Machine-learning estimates, not calculations

At the ML-estimated r2SCAN level, vacancy-assisted diffusion of substitutional antimony on carbon sites in rock-salt TiC (Fm-3m, no. 225) shows a migration barrier of 5.38 eV.
According to estimated r2SCAN, Fe migration by the interstitial mechanism in HfO2 (P21/c) (monoclinic, charge +3) has a migration barrier of 3.25 eV.
According to ML-predicted HSE06, palladium diffusing interstitially in fluorite-type CaF<sub>2</sub> (Fm-3m, no. 225) (singly positive) has a migration barrier of 1.68 eV.
According to estimated r2SCAN, molybdenum diffusing interstitially in rutile GeO<sub>2</sub> (P4<sub>2</sub>/mnm, no. 136) (triply positive) has a migration barrier of 2.18 eV.
At the surrogate r2SCAN level, vacancy-assisted diffusion of substitutional yttrium on boron sites in zinc-blende BN (F-43m, no. 216) (triply negative) shows a migration barrier of 3.75 eV.
At the ML-r2SCAN level, Cl migration by the interstitial mechanism in MoS2 (P63/mmc) (bulk 2H, charge +1) shows a migration barrier of 0.74 eV.
At the estimated r2SCAN level, Re migration by the interstitial mechanism in InP (F-43m) (zinc-blende, charge +2) shows a migration barrier of 1.25 eV.
According to ML-estimated r2SCAN, sulfur diffusing interstitially in wurtzite BeO (P6<sub>3</sub>mc, no. 186) (net charge 0) has a migration barrier of 1.4 eV.
At the surrogate r2SCAN level, platinum diffusing interstitially in zinc-blende ZnTe (F-43m, no. 216) (net charge 0) shows a migration barrier of 0.66 eV.
At the ML-predicted HSE06 level, vacancy-assisted diffusion of substitutional nickel on titanium sites in rutile TiO<sub>2</sub> (P4<sub>2</sub>/mnm, no. 136) (doubly positive) shows a migration barrier of 1.86 eV.
At the ML-predicted r2SCAN level, vacancy-assisted diffusion of substitutional cadmium on boron sites in zinc-blende BAs (F-43m, no. 216) (net charge -4) shows a migration barrier of 3.89 eV.
According to ML-r2SCAN, arsenic diffusing interstitially in corundum Al<sub>2</sub>O<sub>3</sub> (R-3c, no. 167) (triply positive) has a migration barrier of 3.05 eV.